Output of a DFT surrogate for possibly hypothetical materials:

At the ML-r2SCAN+rVV10 level, the (010) face of cadmium gallium mercury sulfide Cd14Ga2Hg7S24 [No. 7] shows a VBM depth below vacuum of 6.1 eV.
At the ML-r²SCAN level, SrSc6FeSbO9 [P21/m] shows an estimated E_gap of 0.0 eV.
According to ML-r2SCAN+rVV10 with HSE06 band edges, the SrZn2P2(0001)/Mg2NF(100) interface has a valence band offset ΔE_v (positive if lower in Mg2NF) of 1.4 eV.
According to ML-r2SCAN+rVV10, monolayer MoTe2 on Nb(100) has a work of separation without relaxation of 1.9 J m-2.
At the ML-r2SCAN with HSE06 band edges level, a La-on-Sr substitution (La_Sr) in strontium vanadium nitride Sr2VN3 [No. 15] (in the growth that favours it most) (remark: further charges may be stable) shows a defect formation energy at mid-gap of -0.9 eV.
According to ML-HSE06, the calcium samarium tungsten oxide CaSm2WO7 [No. 14] has a high-frequency dielectric constant of 4.1.
According to ML-r2SCAN+U, the manganese tin tungsten oxide MnSnWO6 [No. 163] has an effective mass of electrons of 1.1 mₑ.
At the ML-r²SCAN level, the (11-21) face of Th-Cu-Sn compound ThCu2Sn [No. 194] shows a r²SCAN ΔE_ads(F) of -2.6 eV.